Machine-learning estimates, not calculations

Fm-3m Ir(100) on I4/mcm TlInSe2(110)
functional: ML-predicted r²SCAN+rVV10
remark: this method failed a lab check: work of separation
work of separation (WoS): 2.3 J m⁻²

HoTe(100) deposited on Ti3SiC2(10-12)
functional: ML-predicted r²SCAN+rVV10
work of separation (WoS): 1.6 J m⁻²

hexagonal Co(0001) deposited on Ti9Se2(010)
functional: ML-predicted r²SCAN+rVV10
work of separation (WoS): 3.2 J m⁻²

Rh(111) deposited on TlInS2(0001)
functional: ML-predicted r²SCAN+rVV10
remark: this method failed a lab check: work of separation
work of separation (WoS): 0.9 J m⁻²

NiAl(110) deposited on AuSn(10-10)
functional: ML-predicted r²SCAN+rVV10
work of separation (WoS): 1.8 J m⁻²

Sb2Te(0001) deposited on YCo5(0001)
functional: ML-predicted r²SCAN+rVV10
work of separation (WoS): 2.2 J m⁻²

Pm-3m SrTl(100) on Pm-3m MgAu(111)
functional: ML-predicted r²SCAN+rVV10
work of separation (WoS): 1.9 J m⁻²

HfRu(100) deposited on ZrRu(100)
functional: ML-predicted r²SCAN+rVV10
work of separation (WoS): 7 J m⁻²

NbSe2(0001) deposited on CoSn(0001)
functional: ML-predicted r²SCAN+rVV10
work of separation (WoS): 1.6 J m⁻²

ZrSi2(001)/Sr(111) interface
functional: ML-predicted r²SCAN+rVV10
remark: this method has passed no lab check, and failed one on pairs that react
interfacial cleavage energy: 1.6 J m⁻²

Ti-terminated CaTiO3(010)/Cu3Au(111) interface
functional: ML-predicted r²SCAN+rVV10
remark: this method failed a lab check: a work of adhesion's change between two substrates
interfacial cleavage energy: 1 J m⁻²

WC(10-11) deposited on MnPS3(001)
functional: ML-predicted r²SCAN+rVV10
remark: this method failed a lab check: work of separation
work of separation (WoS): 1.7 J m⁻²

AuZn(100) deposited on Ti2GaC(0001)
functional: ML-predicted r²SCAN+rVV10
work of separation (WoS): 3.7 J m⁻²

FeP2(001) deposited on trigonal SiO2(10-10)
functional: ML-predicted r²SCAN+rVV10
work of separation (WoS): 3 J m⁻²

YPt2(110) deposited on Al(110)
functional: ML-predicted r²SCAN+rVV10
work of separation (WoS): 3.8 J m⁻²

Ba2ZrO4(001) deposited on MgSe2(100)
functional: ML-predicted r²SCAN+rVV10
work of separation (WoS): 0.4 J m⁻²

Fm-3m Pt(100) on R-3m RbSmS2(10-11)
functional: ML-predicted r²SCAN+rVV10
remark: this method failed a lab check: work of separation
work of separation (WoS): 1.4 J m⁻²

ZrB12(100) deposited on Ba2OTe(001)
functional: ML-predicted r²SCAN+rVV10
remark: this method failed a lab check: work of separation
work of separation (WoS): 1.1 J m⁻²

Hf3Si2(110) deposited on SrSb2O6(10-11)
functional: ML-predicted r²SCAN+rVV10
remark: this method failed a lab check: work of separation
work of separation (WoS): 4.3 J m⁻²

BeO(11-20) deposited on KLaTe2(01-12)
functional: ML-predicted r²SCAN+rVV10
work of separation (WoS): 0.3 J m⁻²

LaGa2(10-12) deposited on cubic PbTiO3(100)
functional: ML-predicted r²SCAN+rVV10
remark: this method failed a lab check: work of separation
work of separation (WoS): 2.1 J m⁻²

cubic C(110) deposited on KNO3(11-20)
functional: ML-predicted r²SCAN+rVV10
work of separation (WoS): 1.2 J m⁻²

Fm-3m Au(100) on P4/nmm LiOH(001)
functional: ML-predicted r²SCAN+rVV10
remark: this method failed a lab check: work of separation
work of separation (WoS): 0.4 J m⁻²

TiTe2(0001) deposited on AlP(100)
functional: ML-predicted r²SCAN+rVV10
remark: this method failed a lab check: work of separation
work of separation (WoS): 0.4 J m⁻²